{"compound": "Pt12Cu3Ga", "space_group": "P4/mmm", "method": "ML-r²SCAN", "predicted band gap [eV]": 0.00}
{"compound": "TiCuTe", "space_group": "P4/nmm", "method": "ML-r²SCAN+rVV10", "predicted band gap [eV]": 0.00}
{"compound": "Ca5Cu3Ni2Sn5", "space_group": "F-43m", "method": "ML-r²SCAN", "predicted band gap [eV]": 0.00}
{"compound": "SiSeF8", "space_group": "I-4", "method": "ML-r²SCAN+rVV10", "predicted band gap [eV]": 5.85}
{"compound": "MnTe2As", "space_group": "C2/m", "method": "ML-r²SCAN+rVV10", "predicted band gap [eV]": 0.00}
{"compound": "InGa3P", "space_group": "C2/m", "method": "ML-r²SCAN+rVV10", "predicted band gap [eV]": 0.00}
{"compound": "PbZn4SnO4", "space_group": "P1", "method": "ML-r²SCAN+rVV10", "predicted band gap [eV]": 0.09}
{"compound": "Li2Ge8C7O2", "space_group": "R-3m", "method": "ML-r²SCAN+rVV10", "predicted band gap [eV]": 1.32}
{"compound": "Pr2FePd2Au", "space_group": "Pnma", "method": "ML-r²SCAN", "remark": "4f levels left out", "predicted band gap [eV]": 0.00}
{"compound": "NiGa4Br4", "space_group": "P21/c", "method": "ML-r²SCAN", "predicted band gap [eV]": 1.10}
{"compound": "Tl11Zn8InF28", "space_group": "C2/m", "method": "ML-r²SCAN+rVV10", "predicted band gap [eV]": 3.27}
{"compound": "In2Tl5O3(SCN)2F9", "space_group": "P-1", "method": "ML-r²SCAN+rVV10", "predicted band gap [eV]": 3.42}